Estimates, from a fitted model

For each compound: ML-estimated band gap [eV]; ML-estimated incompressibility [GPa]; ML-estimated melting temperature T_m [kelvin]; ML-estimated high-frequency dielectric constant
BaTl2O4: 1.9 111 1400 5.6
TlAlTe2: 1.3 23.0 1100 9.7
KYSnS4: 2.5 28.4 1200 4.78
CoReP2O2: 0.8 193 1600 13.9
Rb2LaKI6: 3.8 10.4 850 3.16
CsIn0.96Rh0.04O2: 2.6 63 1500 3.51
SmSeO3F: 4.7 65 1200 3.29
Na2ZrO3: 5.6 82 1900 3.36
NaZnCO3F: 6.1 69 1100 2.40
Fe2S3: 0.8 62 1200 12.2
SrAsOs2O8: 1.1 83 1400 5.3
FeCoO3: 1.5 223 1700 7.5
Li3.933Ag0.437Ga0.89Sn0.24Se4: 2.4 35.8 1100 4.86
AlAs0.73P0.27: 2.1 79 2000 7.9
GdSeO4Cl: 4.8 50 1100 3.11
Li2RuTeO6: 1.6 114 1300 4.72
AlAs0.92P0.08: 2.2 75 1900 8.1
NaC2LaO6: 6.4 72 1200 2.86
GdCd4Bi3O10: 2.8 88 1300 5.2
Al10Ge6Sb12Se3Te18: 0.73 32.1 950 13.3
Eu2CoGe2S6O: 2.0 51 1300 5.3
TbErMg2Bi4Se11: 0.79 48.1 1300 12.5
ZnSiAg2Se4: 2.4 55 1100 6.5
RbBaGaS3: 3.7 27.7 1300 4.05